B$_{12}$Nb$_5$Se$_5$ [Cmmm, no. 65] | ML-r²SCAN | Drude plasma frequency 3.02 eV
B$_2$O$_6$Sr$_3$ (0001) [R$\bar{3}$c, no. 167], from the bulk band edges | ML-r²SCAN | ionisation energy 5.04 eV
GeMgNd$_2$O$_6$ [R$\bar{3}$, no. 148] | ML-r²SCAN | hole effective mass 1.77 m₀
Eu$_2$I$_2$Te [R$\bar{3}$m, no. 166] | ML-r2SCAN+rVV10 | hole effective mass 8.5 m₀